Estimates for ideal, clean interfaces

When orthorhombic CaNb₂O₄(010) covered by monoclinic HfSe₃(10-1) is calculated with ML-predicted r²SCAN+rVV10, the work of separation is 1.2 J/m².
We ran ML-predicted r²SCAN+rVV10 on WC-type ZrTe(10-11) covered by orthorhombic VB(010) and found that its work of separation is 3.3 J/m².
We ran ML-predicted r²SCAN+rVV10 on Im-3m K(110) on I41/a CaWO4(001) (remark: this method failed a lab check: work of separation) and found that its work of separation is 0.5 J/m².
When rhombohedral AgScO₂(11-20) covered by bcc Ta(110) is calculated with ML-predicted r²SCAN+rVV10 (remark: this method failed a lab check: work of separation), the work of separation is 2.9 J/m².
We ran ML-predicted r²SCAN+rVV10 on Fm-3m Co(111) on Fm-3m LiCl(100) (remark: this method failed a lab check: work of separation) and found that its work of separation is 0.3 J/m².
We ran ML-predicted r²SCAN+rVV10 on ferroelectric orthorhombic ZrO₂(110) covered by rhombohedral LaSb₅O₁₂(10-14) and found that its work of separation is 1.4 J/m².
We ran ML-predicted r²SCAN+rVV10 on tetragonal CdSnP₂(110) covered by hexagonal CuAlO₂(10-10) and found that its work of separation is 0.7 J/m².
We ran ML-predicted r²SCAN+rVV10 on Cmcm ScGe(001) on P3121 GeO2(10-10) (remark: this method failed a lab check: work of separation) and found that its work of separation is 2.8 J/m².
When rhombohedral Ca₂Pt₃O₈(0001) covered by hexagonal WS₂(0001) is calculated with ML-predicted r²SCAN+rVV10, the work of separation is 0.5 J/m².
When Cmcm Y3Ge4(001) on P4/mmm PdHg(111) is calculated with ML-predicted r²SCAN+rVV10, the work of separation is 2.6 J/m².
We ran ML-predicted r²SCAN+rVV10 on orthorhombic Bi₂SiO₅(110) covered by tetragonal NbAs(103) (remark: this method failed a lab check: work of separation) and found that its work of separation is 0.5 J/m².
When orthorhombic Gd₃GaO₆(110) covered by cubic C(100) is calculated with ML-predicted r²SCAN+rVV10, the work of separation is 1.7 J/m².
We ran ML-predicted r²SCAN+rVV10 on hexagonal Ti(0001) covered by WC-type MoP(10-10) and found that its work of separation is 4.8 J/m².
When orthorhombic PdS₂(001) covered by tetragonal Cu₂S(101) is calculated with ML-predicted r²SCAN+rVV10, the work of separation is 0.5 J/m².
We ran ML-predicted r²SCAN+rVV10 on trigonal Ti₂O(01-11) covered by monoclinic Pt₃Si(110) and found that its work of separation is 4.1 J/m².
We ran ML-predicted r²SCAN+rVV10 on Ce(111) on MgO(110) (rock salt structure) (remark: this method failed a lab check: a work of adhesion's change between two substrates) and found that its work of separation is 2.3 J/m².
When orthorhombic SrH₂(011) covered by body-centered tetragonal In(110) is calculated with ML-predicted r²SCAN+rVV10 (remark: this method failed a lab check: work of separation), the work of separation is 0.7 J/m².
When cubic SrHg(110) covered by hexagonal YGa₂(10-11) is calculated with ML-predicted r²SCAN+rVV10, the work of separation is 1.6 J/m².
When I4/mmm TiAl3(101) on P63/mcm Mn5Ge3(10-10) is calculated with ML-predicted r²SCAN+rVV10, the work of separation is 2.9 J/m².
When Pnma Pt2Ge3(100) on P4/mmm PdHg(110) is calculated with ML-predicted r²SCAN+rVV10, the work of separation is 2.1 J/m².
We ran ML-predicted r²SCAN+rVV10 on I4/mmm Y2BiO2(101) on P-3m1 La2O3(0001) (remark: this method failed a lab check: work of separation) and found that its work of separation is 1.2 J/m².
We ran ML-predicted r²SCAN+rVV10 on tetragonal CuMnAs(100) covered by cubic YZn(110) and found that its work of separation is 2.3 J/m².
We ran ML-predicted r²SCAN+rVV10 on P-421c Pd4S(100) on Im-3m Cr(110) and found that its work of separation is 4 J/m².
We ran ML-predicted r²SCAN+rVV10 on tetragonal Sr₄As₂O(001) covered by hexagonal NiAs(10-10) (remark: this method failed a lab check: work of separation) and found that its work of separation is 1.3 J/m².